Rough figures, taken from calculations and perturbed at random.

The approximate DFT-HSE06 number for the binding energy (positive if they attract) (Fermi level at mid-gap) of a Hf_Al-N_O pair in θ-alumina is about 0.85 eV.
Approximate DFT-HSE06 puts the binding energy (positive if they attract) (As_Si(+1) + N_Si(-1) → As_Si–N_Si(0)) for an As_Si-N_Si pair in diamond cubic silicon at about 1.59 eV.
Within the approximate DFT-HSE06 approximation, the binding energy (positive if they attract) (Ga_Si(-1) + H_i(-1) → Ga_Si–H_i(-2)) for a Ga_Si-H_i pair in zinc-blende SiGe (alloy in an ordered configuration) takes the value -0.4 eV.
For Ga on Si's site next to vanadium (V, which isn't a vacancy) on Si's site in 4H-SiC (P63mc), the approximate DFT-HSE06 binding energy (positive if they attract) (Fermi level at mid-gap) is about 0.55 eV.
Property: binding energy (positive if they attract) (Si_Zr(-2) + Ti_Zr(-1) → Si_Zr–Ti_Zr(-3)); system: a Si_Zr-Ti_Zr pair in monoclinic zirconia (P21/c) (remark: some electrons of Si_Zr–Ti_Zr(-3) may be the host's own; some electrons of Si_Zr(-2) may be the host's own); approximate DFT-r2SCAN value: about 0.20 eV.
Within the approximate DFT-HSE06 approximation, the binding energy (positive if they attract) (Hf_In(+1) + v_O(+2) → Hf_In–v_O(+3)) for a Hf_In-V_O pair in IGZO (InGaZnO4) (P2/m, alloy in an ordered configuration) takes the value about -0.19 eV.
Note on Ge on Zr's site next to a vacancy of Zr in monoclinic ZrO2 (P21/c) (remark: Ge_Zr–v_Zr(-4) may not be converged; v_Zr can rearrange into a lower defect): binding energy (positive if they attract) (Fermi level at mid-gap) with approximate DFT-HSE06 is about 0.8 eV.
Approximate DFT-HSE06 puts the binding energy (positive if they attract) (Be_Ga(0) + Fe_Ga(+1) → Be_Ga–Fe_Ga(+1)) for a Be_Ga-Fe_Ga pair in monoclinic gallium oxide at about 0.61 eV.
At the approximate DFT-HSE06 level, the binding energy (positive if they attract) (Fermi level at the conduction band's bottom) for Zr on In's site next to interstitial H in bixbyite In2O3 (Ia-3) is -0.3 eV.
For a Mg_Si-H_i pair in α-quartz silica (remark: Mg_Si–H_i(-3) is lower with its parts further apart; the host may rearrange around Mg_Si–H_i(-3); Mg_Si–H_i(-3) may not be converged), approximate PBE0 gives the binding energy (positive if they attract) (Mg_Si(-2) + H_i(-1) → Mg_Si–H_i(-3)) as about -1.11 eV.
Turning to a B_Si-Cu_i pair in quartz (silica) (P3221), the approximate DFT-r2SCAN binding energy (positive if they attract) (B_Si(-1) + Cu_i(+1) → B_Si–Cu_i(0)) amounts to about 1.45 eV.
The binding energy (positive if they attract) (Ga_Sn(-1) + Ga_Sn(-1) → Ga_Sn–Ga_Sn(-2)) for a Ga_Sn-Ga_Sn pair in romarchite (tin monoxide), according to approximate DFT-r2SCAN, is -0.15 eV.
For the binding energy (positive if they attract) (Si_Ge(0) + v_Ge(0) → Si_Ge–v_Ge(0)) of Si on Ge's site next to a vacancy of Ge in α-quartz GeO2 (P3121) (remark: Si_Ge–v_Ge(0) has rearranged away from the named sites; the host may rearrange around Si_Ge–v_Ge(0); Si_Ge–v_Ge can rearrange into a lower defect; v_Ge can rearrange into a lower defect), approximate DFT-HSE06 yields about 0.23 eV.
If you need the binding energy (positive if they attract) (B_Al(0) + B_Al(0) → B_Al–B_Al(0)) for a B_Al-B_Al pair in w-aluminum nitride, approximate DFT-r2SCAN gives about 0.04 eV.
Based on approximate PBE0, the binding energy (positive if they attract) (Si_Y(-1) + v_O(0) → Si_Y–v_O(-1)) for Si on Y's site next to a vacancy of O in cubic Y2O3 (Ia-3) is estimated at 0.71 eV.
